Surrogate-model predictions for possibly hypothetical materials:

ML-DFT-HSE06 gives amorphous silicon aluminum oxynitride (Si0.69Al0.31O1.001N0.563) (remark: a learned potential made the glass) an estimated gap with tail states of 4.62 eV.
ML-DFT-HSE06 predicts that amorphous germanium yttrium titanium oxynitride (Ge0.57Y0.41Ti0.02O1.563N0.155) (remark: a learned potential made the glass) has an estimated gap with tail states of 4.27 eV.
ML-DFT-HSE06 predicts that amorphous As25Si15Ga55Te5 (remark: a learned potential made the glass) has an estimated gap without tail states of 1.87 eV.
ML-DFT-HSE06 gives amorphous Ta0.43Al0.3La0.27Ox (remark: a learned potential made the glass) an estimated gap with tail states of 5.12 eV.
ML-DFT-HSE06 predicts that amorphous Se0.68Si0.32 (remark: a learned potential made the glass) has an estimated gap without tail states of 3.01 eV.
ML-DFT-r2SCAN gives amorphous Si76Mn19Ta5 oxide (remark: a learned potential made the glass) an estimated gap with tail states of 3.42 eV.
ML-r2SCAN+D3 gives amorphous Te0.5As0.36Si0.14 (remark: a learned potential made the glass) an estimated gap without tail states of 1.16 eV.
ML-DFT-HSE06 gives amorphous Te0.47As0.46Si0.07 (remark: a learned potential made the glass) an estimated gap without tail states of 1.45 eV.
ML-DFT-r2SCAN gives amorphous Ta0.53La0.39Si0.08Ox (remark: a learned potential made the glass) an estimated gap with tail states of 4.00 eV.
ML-DFT-r2SCAN gives amorphous La44Mg42Si14 oxide (remark: a learned potential made the glass) an estimated gap with tail states of 3.95 eV.
ML-DFT-HSE06 gives amorphous Mg0.47Ge0.42Y0.11Ox (remark: a learned potential made the glass) an estimated gap with tail states of 4.72 eV.
ML-DFT-HSE06 gives amorphous Ta0.51Ge0.49Ox (remark: a learned potential made the glass) an estimated gap with tail states of 4.82 eV.